Properties predicted by machine learning for possibly hypothetical materials:

With ML-r²SCAN+rVV10 with HSE06 band edges, we obtain for monolayer bismuth selenide supported on lead(111) (remark: this method failed a lab check) an n-type SBH of -0.84 eV.
Calculations on monolayer bismuth selenide supported on iridium(100) with ML-r²SCAN+rVV10 with HSE06 band edges (remark: this method failed a lab check) yield an n-type SBH of -0.50 eV.
With ML-r²SCAN+rVV10 with HSE06 band edges, we obtain for monolayer titanium trisulfide supported on lead(100) (remark: this method failed a lab check) an n-type SBH of 0.20 eV.
With ML-r²SCAN+rVV10 with HSE06 band edges, we obtain for monolayer GaTe on TiTe2 (remark: this method failed a lab check) an n-type SBH of 1.33 eV.
With ML-r²SCAN+rVV10 with HSE06 band edges, we obtain for monolayer PtTe2 on CoSi2(110) (remark: this method failed a lab check) an n-type SBH of 0.89 eV.
Calculations on monolayer WSi2N4 on TaN(110) with ML-r²SCAN+rVV10 with HSE06 band edges (remark: this method failed a lab check) yield an n-type SBH of 0.46 eV.
With ML-r²SCAN+rVV10 with HSE06 band edges, we obtain for monolayer hafnium diselenide supported on hafnium nitride (100) (remark: this method failed a lab check) an n-type SBH of 0.13 eV.
Calculations on monolayer PbI2 on TiSe2 with ML-r²SCAN+rVV10 with HSE06 band edges (remark: this method failed a lab check) yield an n-type SBH of 1.26 eV.
With ML-r²SCAN+rVV10 with HSE06 band edges, we obtain for monolayer SnO on Os(10-10) (remark: this method failed a lab check) an n-type SBH of 1.95 eV.
Calculations on monolayer WSSe (S side down) supported on palladium ditelluride with ML-r²SCAN+rVV10 with HSE06 band edges (remark: this method failed a lab check) yield an n-type SBH of 0.77 eV.
Calculations on monolayer tungsten disulfide supported on cadmium(0001) with ML-r²SCAN+rVV10 with HSE06 band edges (remark: this method failed a lab check) yield an n-type SBH of 0.32 eV.
With ML-r²SCAN+rVV10 with HSE06 band edges, we obtain for monolayer WSSe (Se side down) supported on nickel disilicide (111) (remark: this method failed a lab check) an n-type SBH of 1.13 eV.
Calculations on monolayer bismuth selenide supported on iridium(110) with ML-r²SCAN+rVV10 with HSE06 band edges (remark: this method failed a lab check) yield an n-type SBH of -0.53 eV.
Calculations on monolayer MoSSe (Se side down) supported on Ti3C2Cl2 with ML-r²SCAN+rVV10 with HSE06 band edges (remark: this method failed a lab check) yield an n-type SBH of 1.00 eV.
Calculations on monolayer tin selenide supported on nickel(100) with ML-r²SCAN+rVV10 with HSE06 band edges (remark: this method failed a lab check) yield an n-type SBH of 0.52 eV.
Calculations on monolayer GaTe on HfTe2 with ML-r²SCAN+rVV10 with HSE06 band edges (remark: this method failed a lab check) yield an n-type SBH of 1.28 eV.
Calculations on monolayer PtSe2 on In(101) with ML-r²SCAN+rVV10 with HSE06 band edges (remark: this method failed a lab check) yield an n-type SBH of 0.62 eV.
Calculations on monolayer molybdenum disulfide supported on bismuth(01-12) with ML-r²SCAN+rVV10 with HSE06 band edges (remark: this method failed a lab check) yield an n-type SBH of 0.35 eV.
Calculations on monolayer GaTe on PtTe2 with ML-r²SCAN+rVV10 with HSE06 band edges (remark: this method failed a lab check) yield an n-type SBH of 0.79 eV.
With ML-r²SCAN+rVV10 with HSE06 band edges, we obtain for monolayer platinum disulfide supported on titanium carbide (100) (remark: this method failed a lab check) an n-type SBH of 0.72 eV.
With ML-r²SCAN+rVV10 with HSE06 band edges, we obtain for monolayer tin monosulfide supported on rhenium(0001) (remark: this method failed a lab check) an n-type SBH of 0.91 eV.
With ML-r²SCAN+rVV10 with HSE06 band edges, we obtain for monolayer Bi2Se3 on NiAl(110) (remark: this method failed a lab check) an n-type SBH of -0.71 eV.
With ML-r²SCAN+rVV10 with HSE06 band edges, we obtain for monolayer gallium(II) sulfide supported on molybdenum(110) (remark: this method failed a lab check) an n-type SBH of 0.82 eV.
With ML-r²SCAN+rVV10 with HSE06 band edges, we obtain for monolayer PdS2 on NiSi2(110) (remark: this method failed a lab check) an n-type SBH of 0.68 eV.
With ML-r²SCAN+rVV10 with HSE06 band edges, we obtain for monolayer zirconium disulfide supported on PtTe (remark: this method failed a lab check) an n-type SBH of 0.29 eV.
Calculations on monolayer bismuth oxychloride supported on magnesium(0001) with ML-r²SCAN+rVV10 with HSE06 band edges (remark: this method failed a lab check) yield an n-type SBH of -0.46 eV.
Calculations on monolayer bismuth oxychloride supported on cobalt(0001) with ML-r²SCAN+rVV10 with HSE06 band edges (remark: this method failed a lab check) yield an n-type SBH of -0.31 eV.
Calculations on monolayer antimonene supported on magnesium(10-10) with ML-r²SCAN+rVV10 with HSE06 band edges (remark: this method failed a lab check) yield an n-type SBH of 0.65 eV.
With ML-r²SCAN+rVV10 with HSE06 band edges, we obtain for monolayer SnS2 on Mg(10-10) (remark: this method failed a lab check) an n-type SBH of 0.41 eV.
Calculations on monolayer titanium trisulfide supported on 1T-TaS2 with ML-r²SCAN+rVV10 with HSE06 band edges (remark: this method failed a lab check) yield an n-type SBH of 0.59 eV.
Calculations on monolayer hafnium disulfide supported on rhenium(10-10) with ML-r²SCAN+rVV10 with HSE06 band edges (remark: this method failed a lab check) yield an n-type SBH of 0.55 eV.
Calculations on monolayer zirconium nitride chloride supported on zirconium carbide (100) with ML-r²SCAN+rVV10 with HSE06 band edges (remark: this method failed a lab check) yield an n-type SBH of 0.05 eV.